Estimated by a model fitted to DFT

We ran ML-predicted r2SCAN+rVV10 on cubic Ca(111) covered by cubic V₃Sn(111) and found that its work of separation is 2.19 J m-2.
When β-CdUO₄(010) covered by cubic VH₂(111) is calculated with ML-predicted r2SCAN+rVV10 (remark: this method failed a lab check: work of separation), the work of separation is 1.02 J m-2.
We ran ML-predicted r2SCAN+rVV10 on cubic Cu₃Au(110) covered by tetragonal TiAl₃(001) and found that its work of separation is 3.52 J m-2.
We ran ML-predicted r2SCAN+rVV10 on Fm-3m Rh2P(110) on Fm-3m Ag(110) and found that its work of separation is 2.13 J m-2.